Estimates, from a fitted model

Columns: ML-estimated static permittivity; ML-estimated maximum zone-centre phonon frequency [cm⁻¹]
Ba2YbNbCe0.0173Pr0.0007O6.036, 34.5 760
orthorhombic EuTiVO6 [Pnma, #62], 20.0 930
Cs4WO5, 10.2 800
LiFeHSeO5, 9.9 1700
Pb10(PO4)6(ORb)2, 29.7 1100
BaKScSi2O7, 10.6 1000
Eu2ScVO7 [Fd-3m], 20.4 800
Ba0.37Ca0.63TiO3, 547 750
HfMgTa2O8, 22.0 880
Si3As4, 14.0 450
InCl3, 6.4 310
trigonal GaYbTeO6 [P312, #149], 13.4 770
CsNbGa2O6, 15.0 900
BrH4ClO4, 5.3 3100
Ca4La3YO10, 23.7 630
Na1.04Ag0.96MoO4, 8.0 870
Pb2.8Sn0.2O4, 22.6 600
B4O7, 4.34 1400
Rb3Be9Sb7, 13.4 500
Ni0.03O1.968Pb0.97 [P42/mnm], 18.6 670
TlSc(WO4)2, 18.8 960
orthorhombic As0.06P0.94 [Cmce, #64], 12.3 500
PbTi0.3Hf0.7O3, 167 780
YbHg4B3S10, 12.8 870
trigonal Cd(ZnAs)2 [P-3m1, #164], 27.8 210
ErAs4HO12, 8.1 1400
NaReSeO3, 8.3 830
RbCoF4, 6.8 560
LaV4AgO12, 12.4 970
Zr0.7Hf0.3SiS4, 12.0 580
CaZrSi3O9, 8.3 1100
Eu2BaCu2O6, 20.1 580